Crystal  Space group  Case  Method  Remark  Result
ZrLi₂K₂Se₄  P4₂/mnm  at 300 K  ML-DFT-r2SCAN  -  isotopically pure lattice thermal conductivity 0.77 W/(m K)
melt-quenched amorphous S₇₈Sb₁₅Ga₇  -  -  ML-DFT-HSE06  a learned potential made the glass  predicted gap without tail states 2.01 eV
Al4Cu3Ni2Sn2  Ibam  (100) surface  ML-DFT-PBEsol  -  work function 4.55 eV
NiV₇  P4/mmm  -  ML-DFT-r2SCAN  -  predicted band gap 0.00 eV